A fitted model's guesses for materials that may not exist (not simulated directly).

crystal, symmetry, functional, predicted band gap [eV]
aluminum tribromide, Fddd, ML-r2SCAN meta-GGA, 4.34
MgPd4Al3, P4/mmm, ML-r2SCAN meta-GGA, 0.00
Ba3Ca2Be3Nb5Pt2, P4/nmm, ML-r2SCAN+rVV10, 0.00
Sc2Ni2TeMoO11, P1, ML-r2SCAN+U, 2.60
VFe2Be, Fm-3m, ML-r2SCAN meta-GGA, 0.00
Tl2SnSO, P21/m, ML-r2SCAN+rVV10, 0.66
Sc3Ge5SbPd5S16, P-1, ML-r2SCAN+rVV10, 0.62
La6BPd3Rh6, Cmcm, ML-r2SCAN meta-GGA, 0.00
VPd2PtO6, Cmmm, ML-r2SCAN meta-GGA, 0.00
Cd8Cu7TeSe7, Pnma, ML-r2SCAN+rVV10, 0.00
Ca5ZnSi2, I4/mcm, ML-r2SCAN meta-GGA, 0.00
CuSbBO5, C2/c, ML-r2SCAN+U, 2.03